Learned estimates of DFT results for known or invented materials.

compound & space group & method & index of refraction \\
\hline
tetragonal Y$_2$Ge$_2$O$_7$ & - & ML-HSE06, of the electrons alone, at long wavelengths & 1.8 \\
BaRhSbSe6 & P312 & ML-HSE & 3.2 \\
La$_2$MnSnRhWO$_{10}$ & P2$_1$/c & ML-HSE & 2.3 \\
Ba5Sr2O5(O2)2 & I4/mmm & ML-r²SCAN, of the electrons alone, at long wavelengths & 1.9 \\
SrGeV$_2$O$_8$ & P$\bar{1}$ & ML-HSE & 1.9 \\
CaMnTeSe & P2/c & ML-r²SCAN & 2.5 \\
La$_3$InTe$_6$ & Pnnm & ML-HSE & 3.3 \\
CoO$_2$ & C2/m & ML-HSE & 2.8 \\
AgMg$_2$GaSe$_4$ & I$\bar{4}$2m & ML-r²SCAN & 2.4 \\
PbZnF6 & R-3 & ML-HSE & 1.56 \\
KCuHgSiTe$_4$ & P3$_1$ & ML-HSE & 2.8 \\
Cu$_2$Ga$_2$TeSe$_3$ & C2 & ML-r²SCAN & 3.2 \\
Sc$_4$NiSbO$_{10}$ & P2/m & ML-HSE & 2.2 \\
Zn$_2$AuGaTe$_4$ & I$\bar{4}$2m & ML-r²SCAN and r²SCAN+rVV10 & 3.2 \\
BaAg$_2$TeSe & P4$_2$/mcm & ML-HSE & 2.7 \\
Y2Mg2Cu4SnO9 & P21/c & ML-HSE06, of the electrons alone, at long wavelengths & 2.0 \\